# Estimates from a network trained on simulations

With ML-r²SCAN+U, we obtain for WTeO6 [P-1] a high-frequency dielectric constant ε_∞ of 5.1.